Surrogate-model predictions

According to ML-HSE06 hybrid DFT, an iron interstitial neighboring a selenium-for-nitrogen substitution (Feᵢ–Se_{N}) in hexagonal boron nitride (remark: shallow levels aren't counted) has a charge-state transition level (0/-) referenced to the VBM of 4.16 eV.
According to surrogate r2SCAN meta-GGA, Coᵢ diffusion in α-quartz germanium(IV) oxide (charge state +1) has a migration barrier of 0.29 eV.
At the estimated HSE06 hybrid DFT level, Ba on Ga's site next to Si on Ga's site in β-Ga2O3 (C2/m) (remark: shallow levels aren't counted) shows a charge-state transition level (+/0) referenced to the VBM of 1.02 eV.
According to estimated HSE06 hybrid DFT, a manganese interstitial neighboring a boron-for-aluminum substitution (Mnᵢ–B_{Al}) in 2H-aluminium nitride has a complex binding energy for (B_{Al}–Mnᵢ)⁺ from B_{Al}⁰ + Mnᵢ⁺ (positive means attraction) of 1.35 eV.
According to ML-predicted HSE06 hybrid DFT, germanium on a lattice site neighboring cobalt on a lattice site (Ge_{Si}–Co_{Si}) in diamond cubic elemental silicon has a complex binding energy for E_F at the VBM (positive means attraction) of 0.03 eV.
According to estimated r2SCAN meta-GGA, the strontium–vacancy pair moving on the aluminum sublattice in θ-aluminum(III) oxide (charge state -4) has a migration barrier of 3.07 eV.
At the ML-HSE06 hybrid DFT level, a potassium interstitial neighboring a chromium interstitial (Kᵢ–Crᵢ) in low quartz (silicon(IV) oxide) shows a complex binding energy for E_F at midgap (positive means attraction) of -0.45 eV.
At the ML-estimated HSE06 hybrid DFT level, Lu on Ga's site next to Y on Ga's site in wurtzite GaN (P63mc) shows a complex binding energy for E_F at the CBM (positive means attraction) of -0.07 eV.
At the estimated HSE06 hybrid DFT level, a sulfur-for-selenium substitution neighboring a phosphorus-for-selenium substitution (S_{Se}–P_{Se}) in 2H-tungsten(IV) selenide shows a complex binding energy for (P_{Se}–S_{Se})⁻ from P_{Se}⁻ + S_{Se}⁰ (positive means attraction) of 0.01 eV.
According to estimated HSE06 hybrid DFT, W migration by the interstitial mechanism in ZrO2 (P42/nmc) (tetragonal, charge +3) has a migration barrier of 2.43 eV.
According to estimated HSE06 hybrid DFT, Lu on Hf's site next to N on O's site in HfO2 (Pca21) (remark: shallow levels aren't counted) has a charge-state transition level (4+/2+) referenced to the VBM of 1.19 eV.
According to ML-predicted HSE06 hybrid DFT, a sulfur-on-zinc antisite neighboring an indium-for-zinc substitution (S_{Zn}–In_{Zn}) in zinc-blende ZnS (F-43m, no. 216) (remark: shallow levels aren't counted) has a charge-state transition level (2+/+) referenced to the VBM of 0.22 eV.
According to ML-estimated HSE06 hybrid DFT, a tantalum-for-gallium substitution neighboring a niobium-for-zinc substitution (Ta_{Ga}–Nb_{Zn}) in InGaZnO₄ (indium gallium zinc oxide) (P2/m, no. 10) (an ordered alloy) (remark: shallow levels aren't counted) has a charge-state transition level (4+/3+) referenced to the VBM of 1.99 eV.
According to ML-estimated HSE06 hybrid DFT, a beryllium interstitial neighboring an arsenic-for-tungsten substitution (Beᵢ–As_{W}) in 2H-tungsten(IV) sulfide has a complex binding energy for (As_{W}–Beᵢ)⁺ from As_{W}⁻ + Beᵢ²⁺ (positive means attraction) of 1.43 eV.
According to ML-HSE06 hybrid DFT, S on O's site next to Ta on Ti's site in anatase TiO2 (I41/amd) has a complex binding energy for (S_{O}–Ta_{Ti})⁷⁺ from S_{O}⁶⁺ + Ta_{Ti}⁺ (positive means attraction) of -0.62 eV.
According to ML-r2SCAN meta-GGA, the manganese–vacancy pair moving on the gallium sublattice in zinc-blende gallium monoarsenide (charge state -2) has a migration barrier of 2.12 eV.
According to surrogate HSE06 hybrid DFT, a titanium-for-carbon substitution neighboring a gold-for-silicon substitution (Ti_{C}–Au_{Si}) in 4H-carborundum has a complex binding energy for neutral defects (positive means attraction) of 2.38 eV.
At the surrogate HSE06 hybrid DFT level, Auᵢ diffusion in zinc-blende cadmium(II) telluride (charge state +1) shows a migration barrier of 0.49 eV.
At the ML-HSE06 hybrid DFT level, W migration by the interstitial mechanism in GaSb (F-43m) (zinc-blende, charge +1) shows a migration barrier of 0.97 eV.
According to ML-predicted HSE06 hybrid DFT, a nitrogen interstitial neighboring an indium-for-magnesium substitution (Nᵢ–In_{Mg}) in rock-salt magnesium monoxide has a complex binding energy for neutral defects (positive means attraction) of 3.54 eV.
According to ML-predicted r2SCAN meta-GGA, Cd migration by the vacancy mechanism in TaC (Fm-3m) (rock-salt, on Ta's site, paired with a vacancy of Ta) has a migration barrier of 4.39 eV.
At the ML-estimated r2SCAN meta-GGA level, the carbon–vacancy pair moving on the oxygen sublattice in bixbyite diindium trioxide (charge state 0) shows a migration barrier of 1.99 eV.
At the ML-predicted r2SCAN meta-GGA level, Cᵢ diffusion in cuprite red copper oxide (charge state -2) shows a migration barrier of 1.14 eV.
At the ML-estimated HSE06 hybrid DFT level, an iron-for-hafnium substitution neighboring an iron-for-hafnium substitution (Fe_{Hf}–Fe_{Hf}) in HfZrO₄ (hafnium zirconate) (Pc, no. 7) (an ordered alloy) shows a complex binding energy for neutral defects (positive means attraction) of 0.2 eV.